Values estimated by a neural network for known or invented materials:

At the ML-r2SCAN+rVV10 with HSE06 band edges level, an In(101) (I4/mmm)/SiGe(110) (F-43m) stack (remark: this method failed a lab check) shows an n-type barrier height of 0.85 eV.
At the ML-r2SCAN+rVV10 with HSE06 band edges level, a CrO₂(110) (P4₂/mnm)/Y₂O₃(110) (Ia-3) stack (remark: this method failed a lab check) shows an n-type barrier height of 3.74 eV.
At the ML-r2SCAN+rVV10 with HSE06 band edges level, a LaBi(100) (Fm-3m)/HfO₂(100) (P4₂/nmc) stack, lattice match 4 (remark: this method failed a lab check) shows an n-type barrier height of 1.81 eV.
At the ML-r2SCAN+rVV10 with HSE06 band edges level, an Al(100) (Fm-3m)/Ba₂CaWO₆(001) (I4/m) stack (remark: this method failed a lab check) shows an n-type barrier height of 0.38 eV.
According to ML-r2SCAN+rVV10 with HSE06 band edges, P-3m1 TiSe2(0001) on Fm-3m LiF(100) (remark: this method failed a lab check) has an n-type barrier height of 5.58 eV.
At the ML-r2SCAN+rVV10 with HSE06 band edges level, a NbRu(111) (P4/mmm)/PrOBr(001) (P4/nmm) stack (remark: this method failed a lab check; 4f levels left out) shows an n-type barrier height of 1.28 eV.
According to ML-r2SCAN+rVV10 with HSE06 band edges, a ThNi₂(10-11) (P6/mmm)/AlP(110) (F-43m) stack (remark: this method failed a lab check) has an n-type barrier height of 0.66 eV.
At the ML-r2SCAN+rVV10 with HSE06 band edges level, an Ir(100) (Fm-3m)/PdP₂O₆(210) (Pmna) stack (remark: this method failed a lab check) shows an n-type barrier height of 2.55 eV.
At the ML-r2SCAN+rVV10 with HSE06 band edges level, a TiC(100) (Fm-3m)/InGaSb₂(001) (P-4m2) [zincblende (100)] stack (remark: this method failed a lab check) shows an n-type barrier height of 0.26 eV.
According to ML-r2SCAN+rVV10 with HSE06 band edges, Pm-3m SrHg(110) on F-43m LiAlSi(110) (remark: this method failed a lab check) has an n-type barrier height of 0.14 eV.
According to ML-r2SCAN+rVV10 with HSE06 band edges, a WC(10-11) (P-6m2)/GeO₂(10-10) (P3₁21) stack (remark: this method failed a lab check) has an n-type barrier height of 1.08 eV.
According to ML-r2SCAN+rVV10 with HSE06 band edges, Fm-3m Cu(111) on Fm-3m Rb2PtCl6(111) (remark: this method failed a lab check) has an n-type barrier height of 0.58 eV.
According to ML-r2SCAN+rVV10 with HSE06 band edges, a NiSb(10-11) (P6₃/mmc)/CaO₂(001) (I4/mmm) stack (remark: this method failed a lab check) has an n-type barrier height of 3.38 eV.
According to ML-r2SCAN+rVV10 with HSE06 band edges, a ScSb(100) (Fm-3m)/BaO₂(001) (I4/mmm) stack (remark: this method failed a lab check) has an n-type barrier height of 1.68 eV.
According to ML-r2SCAN+rVV10 with HSE06 band edges, a CuAl(001) (C2/m)/MgAl₂O₄(100) (Fd-3m) stack, lattice match 2 (remark: this method failed a lab check) has an n-type barrier height of 2.95 eV.
At the ML-r2SCAN+rVV10 with HSE06 band edges level, a Ta₃S₂(010) (Aem2)/BeO(0001)A (P6₃mc) stack (remark: this method failed a lab check) shows an n-type barrier height of 5.58 eV.